# Neural-network predictions (not calculations)

With an ML model of a learned potential, we obtain for non-crystalline Ta₀.₄₃Si₀.₄₁Al₀.₁₆O₂.₁₃₅ a density of 4.33 g/cm³.

Calculations on P-6m2 InSe(0001) on Fd-3m ScNi2(100) with ML-r2SCAN+rVV10 (remark: this method failed a lab check) yield a work of separation of 2.00 J/m².